compound	space group	system	theory	remark	result
CsUOSe2	P2_1/m	scandium incorporated on the uranium sublattice (Sc_U)	ML-HSE06	further charges may be stable	(0/+) donor level above the valence band 0.62 eV
Er2Zn5In2Ga4Rh	P31m	-	ML-r2SCAN, from the Fermi surface	-	average plasma frequency ω_p 4.31 eV
BaAg2GeSe2S2	C2	-	ML-HSE06	-	predicted E_g 1.21 eV
In0.5625Al0.1875Ga0.25As0.8125P0.1875/InP heterojunction (substrate: InP(001))	-	-	ML-HSE06+SOC	this method failed a lab check	conduction band offset E_c(InP) − E_c(In0.5625Al0.1875Ga0.25As0.8125P0.1875) 0.06 eV
ScBiO2Te	P-1	-	ML-HSE06	-	high-frequency dielectric constant 8.4
MgAl3Zn2Sb3Te3	Pnma	-	ML-r2SCAN+rVV10	-	Tr(κ_L)/3 of the isotopically pure material at 300 K (BTE, r2SCAN functional) 5.5 W m-1 K-1
ScIn2AsPd4Au6	Cm	-	ML-r2SCAN	-	Drude plasma energy ħΩ_p 4.25 eV
SrGeTeO6(11-20)/AgScO2(0001) junction	-	-	ML-r2SCAN+rVV10	this method failed a lab check	work of separation W_sep 1.34 J/m2
ScAu6Si2	P4/mmm	-	ML-r2SCAN	-	shear modulus 21.8 GPa
Ba8Al2SbAu2S4	R-3	-	ML-HSE06	-	predicted E_g 0.09 eV
Sr3Zr2O7	Cmcm	(001) surface, from the bulk band edges	ML-HSE06	-	ionization potential 6.65 eV
Cd3Zr2	R-3m	-	ML-r2SCAN	-	shear modulus 28.9 GPa
MgAu14In	Amm2	-	ML-r2SCAN	-	Drude plasma energy ħΩ_p 6.62 eV
AsSb3Te6	R-3m	migration of the tellurium interstitial, path: the easiest	ML-r2SCAN+rVV10 on a learned potential's paths	-	migration barrier E_m 0.24 eV
amorphous Ni59Hf30Ge11 oxide	-	-	ML-r2SCAN	a learned potential made the glass	static dielectric constant ε_0 14.5
Ca2HfAu3Sn4	P-4m2	-	ML-r2SCAN	-	Drude plasma energy ħΩ_p 3.21 eV
Ga14SiMo7I2O43	Cm	-	ML-HSE06	-	predicted E_g 2.60 eV
Ca2ZrMoP3Se2	P-3m1	(10-10) surface plane	ML-r2SCAN	-	WF 4.21 eV
In2PaI4Cl2	C2/m	-	ML-HSEsol	without LO-TO splitting	highest optical phonon frequency at Γ 247 cm⁻¹
BiIrO4	C2/c	-	ML-r2SCAN	-	bulk elastic modulus 114 GPa
LiFeBr4	I-4	-	ML-r2SCAN+U+rVV10	-	m_h 4.2 m_e
amorphous SiTiO$_x$N$_y$ (Si:Ti = 95:5, O:N = 92:8)	-	-	ML-r2SCAN	a learned potential made the glass	energy of formation -2.74 eV/atom
1L-WSSe (S side down)/TiS2	-	-	ML-r2SCAN+rVV10 with HSE06 band edges	this method failed a lab check	electron Schottky barrier 1.69 eV
AgScO2(11-20)/TiNiSn(100) interface	-	-	ML-r2SCAN+rVV10 with HSE06 band edges	-	valence band offset E_v(AgScO2) − E_v(TiNiSn) -1.96 eV